the interface of Ba0.5Pb0.5Hf0.25Ge0.75O3 with SrHf0.25Zr0.75O3 grown on CaZrO3(001) was studied in an ML model of a dielectric-dependent hybrid + SOC (remark: this method failed a lab check), where its Ec(SrZr0.75Hf0.25O3) - Ec(Ba0.5Pb0.5Hf0.25Ge0.75O3) equals 1.95 eV.
BaCa3Br8 [R-3m] was studied in ML-r2SCAN+rVV10, where its hole effective mass mh* equals 1.63 mₑ.
Within ML-HSE06, Na2Se [P2_12_12_1] is found to have an estimated E_gap of 2.73 eV.
The (011) surface plane of CoNb2B4 [Immm] was studied in ML-r2SCAN, where its surface energy per unit area equals 3.25 J m⁻².